Estimates, from a fitted model

Correction: the ML-estimated elastic constant C44 of RbSrF$_3$ is 13.1 GPa.
Typical value at room temperature, ML-estimated second-order elastic constant C44 of Sm$_2$CoAl$_4$Si$_2$: 58 GPa
By comparison, the ML-estimated elastic stiffness constant C44 of Lu$_{0.3}$Ho$_{0.7}$N is 92 GPa.
K$_3$AgCr$_2$O$_8$; ML-estimated elastic stiffness c_44; 22 GPa